Machine-learning estimates, not calculations

Q: What does ML-predicted HSE06 give for a defect pair of a Si vacancy defect and an interstitial Na atom in low quartz (silicon dioxide)?
A: The binding energy Eb for (Vac_Si–Na_i)× from Vac_Si′ + Na_i• (positive if bound) is 2.47 eV.

Q: What does ML-HSE06 give for vacancy-assisted diffusion of substitutional Ni on Zr sites in monoclinic zirconium dioxide (P21/c) (2- charge state)?
A: The migration barrier is 3.09 eV.

Task: estimate the ML-predicted HSE06 result for a defect pair of a C substitutional on Mg and a Re substitutional on Mg in cubic magnesia (Fm-3m) (remark: shallow levels aren't counted).
Answer: E(0/+) - E_VBM 4.6 eV

Task: estimate the estimated HSE06 result for vacancy-assisted diffusion of substitutional Zn on Si sites in 4H-silicon carbide (P63mc) (2+ charge state).
Answer: migration barrier 4.3 eV

Task: estimate the estimated HSE06 result for a defect pair of a Be substitutional on Hf and an Y substitutional on Hf in monoclinic hafnia.
Answer: binding energy Eb for neutral pair from neutral constituents (positive if bound) 1.48 eV

Q: What does ML-estimated HSE06 give for Zn on Al's site next to interstitial N in wurtzite AlN (P63mc)?
A: The binding energy Eb for EF at midgap (positive if bound) is 0.42 eV.

Q: What does ML-HSE06 give for a defect pair of a P substitutional on O and an O vacancy defect in alpha-beryllia (remark: shallow levels aren't counted)?
A: The E(3+/4+) - E_VBM is 0.4 eV.

Task: estimate the surrogate HSE06 result for a defect pair of Ta at a substitutional site and Zn at a substitutional site in silicon-I.
Answer: binding energy Eb for (Ta_Si–Zn_Si)• from Ta_Si• + Zn_Si× (positive if bound) 0.88 eV